formula	space group	method	intraband plasma frequency [eV]
erbium copper antimonide ErCuSb2	P4/nmm	ML-r2SCAN meta-GGA	5.1